# Neural-network predictions for possibly hypothetical materials (not calculations)

Li5Ge2Se7 (Cc); ML-r2SCAN; elastic shear modulus 9.5 GPa
monoclinic Sc4RuSb (P21/m); ML-r2SCAN; predicted band gap 0.00 eV